| Compound | Symmetry | Theory | Remark | Estimated bandgap [eV] |
|---|---|---|---|---|
| NiFe<sub>2</sub>Cl<sub>6</sub> | P2<sub>1</sub> | ML-r2SCAN+U+rVV10 | - | 2.52 |
| NiZr<sub>2</sub> | Pnma | ML-r2SCAN+rVV10 | - | 0.00 |
| SnTm5MgS8 | Immm | ML-PBEsol | 4f levels left out | 0.00 |
| YZrP<sub>4</sub> | Amm2 | ML-r²SCAN | - | 0.00 |
| TiTlCdPd<sub>2</sub>O<sub>6</sub> | P-4m2 | ML-r²SCAN | - | 0.00 |
| Li7CaZn8Ag14Pt | R3m | ML-r²SCAN | - | 0.00 |
| TbHPo | P-6m2 | ML-r²SCAN | 4f levels left out | 1.84 |
| ZnSn<sub>2</sub>Br<sub>6</sub> | P6<sub>1</sub>22 | ML-r²SCAN | - | 3.06 |
| Fe<sub>3</sub>B<sub>7</sub>O<sub>13</sub>Br | R3c | ML-r2SCAN+U | - | 3.35 |
| GeScBi<sub>2</sub> | R-3m | ML-r2SCAN+rVV10 | - | 0.00 |
| GaNiRhCu | C222 | ML-r²SCAN | - | 0.00 |
| Be<sub>12</sub>ZnCu<sub>2</sub>Se<sub>5</sub>O<sub>10</sub> | C2/c | ML-r2SCAN+U | - | 0.58 |
| NbAg<sub>4</sub>Pd<sub>5</sub> | Pmmm | ML-r²SCAN | - | 0.00 |
| La6CuSb2 | P-62m | ML-r2SCAN+rVV10 | - | 0.00 |
| In<sub>6</sub>MnF<sub>12</sub> | R-3 | ML-r²SCAN | - | 0.65 |
| Ba<sub>8</sub>In<sub>6</sub>NiPt<sub>5</sub> | P-6m2 | ML-r²SCAN | - | 0.00 |